A fitted model's guesses for possibly hypothetical materials:

Cu3Au(111) on Si-ended Mo3Si(110) (A15 structure); ML-r²SCAN+rVV10 (remark: this method failed a lab check); reversible work per unit area to separate the interface into two free surfaces 3.0 J m-2
LiNbO2(0001) covered by InN(10-10); ML-r²SCAN+rVV10 (remark: this method failed a lab check); work per unit area to separate the interface into two free surfaces 1.3 J m-2
monoclinic V36Au12C25 (space group Cm); ML-r²SCAN; formation enthalpy -0.5 eV atom⁻¹
amorphous Al2O3 covered by Cr3Mo; ML-r²SCAN (remark: a learned potential made the glass); work of separation W_sep without relaxation 2.5 J m-2